These calculated values have been blurred a little, so none is exact

approximate HSE predicts that an interstitial H atom neighboring Hf incorporated on the Al sublattice in theta-aluminum(III) oxide has an E_b (neutral defects, positive means attraction) of 3.45 eV.
approximate HSE predicts that Ta incorporated on the Hf sublattice neighboring Al incorporated on the Zr sublattice in ordered Hf0.5Zr0.5O2 (No. 7) (alloy with ordered site occupancy) (remark: some electrons of Al_Zr–Ta_Hf(-3) may be the host's own) has an E_b (Al_Zr^-1 + Ta_Hf^-2 -> (Al_Zr-Ta_Hf)^-3, positive means attraction) of 0.16 eV.
approximate HSE predicts that N incorporated on the O sublattice neighboring Mg incorporated on the Hf sublattice in hafnium(IV) oxide (No. 29) has an E_b (Mg_Hf^-1 + N_O^+3 -> (Mg_Hf-N_O)^+2, positive means attraction) of 3.36 eV.
approximate HSE predicts that B incorporated on the Ga sublattice neighboring As incorporated on the N sublattice in gallium mononitride (remark: As_N–B_Ga(+4) may not be converged) has a charge-state transition level (+4/+2) referenced to the VBM of 0.18 eV.